Estimated by a model fitted to DFT

zirconia (space group No. 137), migration of the As_O–v_O pair, tetragonal, singly positive by ML-estimated r2SCAN meta-GGA → migration barrier 2.06 eV
lanthanum aluminate (space group No. 167), N_i migration, rhombohedral, triply negative by surrogate HSE06 hybrid DFT → migration barrier 1.75 eV
yttrium oxyfluoride (space group No. 166), Na_i migration, rhombohedral, singly positive by ML-estimated r2SCAN meta-GGA → migration barrier 1.62 eV
cobalt (space group No. 194), migration of the Br_Co–v_Co pair, hcp by ML-predicted r2SCAN meta-GGA → migration barrier 0.87 eV
yttrium oxide (space group No. 206), Ar_i migration, bixbyite, net charge 0 by ML-estimated HSE06 hybrid DFT → migration barrier 1.29 eV
In2O3 (space group Ia-3), Sb migration by the interstitial mechanism, bixbyite, charge -1 by surrogate r2SCAN meta-GGA → migration barrier 1.28 eV
aluminum nitride (space group No. 186), Be_i migration, wurtzite, net charge 0 by ML-estimated r2SCAN meta-GGA → migration barrier 1.42 eV
zinc selenide (space group No. 216), Ag_i migration, zinc-blende, doubly positive by ML-estimated r2SCAN meta-GGA → migration barrier 0.45 eV
calcium fluoride (space group No. 225), Sn_i migration, fluorite-type, net charge +4 by estimated HSE06 hybrid DFT → migration barrier 2.45 eV
GaSb (space group F-43m), Ni migration by the interstitial mechanism, zinc-blende, charge +1 by ML-predicted r2SCAN meta-GGA → migration barrier 0.27 eV
tungsten disulfide (space group No. 194), Cl_i migration, bulk 2H, singly positive by estimated HSE06 hybrid DFT → migration barrier 0.85 eV
InGaZnO4 (space group P2/m), Fe migration by the interstitial mechanism, ordered crystalline, charge 0 by ML-estimated HSE06 hybrid DFT → migration barrier 0.47 eV
hafnium silicate (space group No. 141), Mo_i migration, zircon-type, net charge +4 by surrogate r2SCAN meta-GGA → migration barrier 1.17 eV
SnO2 (space group P42/mnm), Pt migration by the interstitial mechanism, rutile, charge 0 by ML-r2SCAN meta-GGA → migration barrier 0.63 eV
WSe2 (space group P63/mmc), Be migration by the interstitial mechanism, bulk 2H, charge +2 by ML-predicted r2SCAN meta-GGA → migration barrier 0.83 eV
alumina (space group No. 167), Fe_i migration, corundum, singly positive by ML-HSE06 hybrid DFT → migration barrier 2.68 eV